A fitted model's guesses for known or invented materials (not simulated directly):

AlN(11-20) covered by Ir(111) / ML-r2SCAN+rVV10 with HSE06 band edges (remark: this method failed a lab check) / electron barrier: 3.2 eV
1L Bi<sub>2</sub>Te<sub>3</sub> supported on Ta<sub>2</sub>Se / ML-r2SCAN+rVV10 with HSE06 band edges (remark: this method failed a lab check) / electron barrier: -0.7 eV
amorphous 89.5SiO<sub>2</sub>·10.5Sc<sub>2</sub>O<sub>3</sub> / ML-DFT-HSE06 (remark: a learned potential made the glass) / estimated gap with tail states: 5.8 eV
Cr<sub>2</sub>O<sub>3</sub>(10-11)/BiCuS<sub>2</sub>(001) interface / ML-r2SCAN+rVV10 (remark: this method failed a lab check) / work of separation: 0.9 J/m²